Approximate values from a learned model for materials that may not exist (not calculations)

## Sr2B2O5 (P21/c)
ML-DFT-r2SCAN results
distance to the next conduction band: 0.83 eV

## Se10H12AgY5O3 (#15)
ML-r²SCAN+rVV10 results
distance to the next conduction band: 0.07 eV

## CrCd3SeCl7 (#88)
ML-r²SCAN+rVV10 results
distance to the next conduction band: 0.03 eV

## MgCdGa4Se8 (#62)
ML-r²SCAN+rVV10 results
distance to the next conduction band: 0.30 eV

## Rb3Nb2NCl10 (#61)
ML-r²SCAN+rVV10 results
distance to the next conduction band: 0.00 eV

## BaTi(AsO4)2 (#147)
ML-DFT-r2SCAN results
distance to the next conduction band: 0.07 eV

## In2GeSe5 (P-1)
ML-r²SCAN+rVV10 results
distance to the next conduction band: 0.55 eV

## Sr4Y3PO11 (#20)
ML-DFT-r2SCAN results
distance to the next conduction band: 0.36 eV

## Mg4Bi2Te2O9 (P41212)
ML-DFT-r2SCAN results
distance to the next conduction band: 0.03 eV

## As2Te2S (#166)
ML-r²SCAN+rVV10 results
distance to the next conduction band: 0.33 eV

## CsTaWO6 (#74)
ML-DFT-r2SCAN results
distance to the next conduction band: 0.04 eV

## BaBiAgO3 (#11)
ML-DFT-r2SCAN results
distance to the next conduction band: 0.37 eV